Crystal	Space group	Theory	Remark	Result
La$_4$OZn$_2$(001) surface	I4/mmm	an ML model of the study of adsorption in HSE06 (starting from r2SCAN's structures)	-	hybrid-DFT (HSE06) adsorption energy for *H -0.42 eV
non-crystalline Ba$_{18}$C$_{53}$H$_{15}$N$_{14}$ (2.098 g/cc)	-	ML-r2SCAN+rVV10	a learned potential made the glass	per-atom formation energy -0.47 eV/atom